Estimates, from a fitted model

For each compound: ML-estimated shear modulus G [gigapascals]; ML-estimated formation enthalpy [eV/atom]; ML-estimated melting temperature [K]
Mg0.08Al1.99Zn0.296Fe0.18Co0.444O4: 97 -2.97 1969
iodine monofluoride: 7.2 -0.87 352
CuDyFeO5Sr: 68 -2.49 1778
Ta$_{0.8}$V$_{0.2}$C$_{0.98}$: 214 -0.69 3531
Zr$_{0.1}$Nb$_{0.9}$B$_{2}$: 219 -0.77 3272
B$_{2}$GaMo$_{2}$: 144 -0.41 1985
Lu$_{0.75}$Pr$_{0.25}$VO$_{4}$: 49.8 -3.13 1968
NiB$_{2}$: 115 -0.15 1679
Fe$_{3}$Rb$_{3}$As$_{4}$H$_{2}$O$_{17}$: 28.3 -1.66 1073
WNbZr (Im-3m, No. 229): 53 -0.08 2482
MgGe$_{2}$: 27.1 -0.12 896
Sr2MgP2: 29.2 -1.18 1592
Si$_{2}$Pt: 70 -0.44 1438
GeHf2S: 72 -1.23 2138
Sn$_{3}$Sc$_{2}$Mg$_{3}$N$_{8}$: 111 -0.90 1828
Lu$_{0.75}$Sc$_{0.25}$FeO$_{3}$: 84 -2.82 1913
NbY$_{2}$SbO$_{8}$: 66 -3.08 2022
barium orthogermanate: 34.3 -2.83 1880
Os$_{0.2}$Ga$_{0.8}$: 67 -0.24 1175
vanadium digermanide: 107 -0.17 1442
TiGeO$_{4}$: 97 -2.60 1575
LiPbF$_{3}$: 30.6 -2.67 923
GaCoNi: 66 -0.29 1235
Al$_{0.8}$Co$_{6.32}$Pt$_{0.44}$W$_{0.44}$: 84 -0.14 1529